# Machine-learning estimates (not first-principles results)

CuScSe$_{2}$ [P-1] by ML-r²SCAN, averaged at 300 K, over all directions -> mean hole mass 0.6 mₑ
Ba$_{8}$W$_{3}$SeS$_{10}$ [Fmm2] by ML-r2SCAN meta-GGA -> bulk modulus 51 GPa
scandium disilicate (110) covered by CuZn(110) by ML-r²SCAN+rVV10 with HSE06 band edges -> electron barrier 1.9 eV
Co$_{71}$Hf$_{15}$Ni$_{9}$Al$_{5}$ metallic glass by ML-r2SCAN meta-GGA (remark: a learned potential made the glass) -> density 10.1 g/cm³
film of TiZn$_{3}$ on gallium phosphide (001) by ML-r²SCAN with HSE06 band edges (remark: this method failed a lab check) -> electron barrier 1.0 eV
Ba3Ga2CO8 [P-3m1] by ML-r2SCAN meta-GGA -> mean electron effective mass 0.5 m_e
C$_{7}$H$_{6}$ClN$_{5}$Ba [P2$_{1}$/c] by ML-HSE06 hybrid DFT -> estimated band gap 5.0 eV
C12H14N2S6 [P-1], P on S's site, in the growth that favours it most by ML-r²SCAN with HSE06 band edges (remark: further charges may be stable) -> formation energy with Fermi level in mid gap 1.9 eV
amorphous Y54Si46 oxynitride with 9% N by ML-r2SCAN meta-GGA (remark: a learned potential made the glass) -> estimated gap with tail states 4.0 eV
Sc2Pb3TeO12 [Cmmm] by ML-r2SCAN meta-GGA -> bulk modulus 160 GPa
FrRbSeO3 [P-3m1] by ML-HSE06 hybrid DFT -> electronic permittivity 2.6
amorphous Zr50Ta27Hf23 oxide by ML-r2SCAN meta-GGA (remark: a learned potential made the glass) -> static dielectric constant 21
a-Ge$_{25}$Te$_{39}$S$_{30}$Cl$_{6}$ by an ML model of a learned potential -> density 4.1 g/cm³
La$_{2}$Y$_{4}$Ge$_{9}$Au$_{3}$ [Fmmm] by ML-r2SCAN meta-GGA -> estimated band gap 0.0 eV
amorphous Hf87Al13 oxynitride with 50% N by ML-r2SCAN meta-GGA (remark: a learned potential made the glass) -> static dielectric constant 23
disilicon dinitride oxide (010) covered by titanium nitride (001) by ML-r²SCAN+rVV10 (remark: this method failed a lab check) -> work of separation 1.8 J/m²
tungsten disilicide (110)/1L hafnium disulfide by ML-r²SCAN+rVV10 -> unrelaxed work of separation 0.8 J/m²
AgBaAsS$_{3}$ [Cc] by ML-HSE06 hybrid DFT -> electronic permittivity 5.7
Cs$_{2}$CoI$_{4}$ [Pnma] by ML-HSE06 hybrid DFT -> estimated band gap 3.5 eV
aluminium (Al) [I4$_{1}$/amd], Cu in dilute solid solution by ML-r2SCAN meta-GGA -> heat of solution from its element 0.0 eV
CaSc$_{18}$SiNi$_{6}$Ru$_{4}$ [Immm] by ML-r2SCAN meta-GGA -> bulk modulus 87 GPa
Zn15BeO16 [Cm], (110) surface by ML-r2SCAN meta-GGA -> surface energy 1.1 J/m2
P21/c Ag2SiS3(10-1) on F-43m AlAs(110) by ML-r²SCAN+rVV10 with HSE06 band edges -> valence offset (film less substrate) -0.7 eV
FeIr$_{8}$ [I4/mmm] by ML-r2SCAN meta-GGA -> plasma frequency 4.9 eV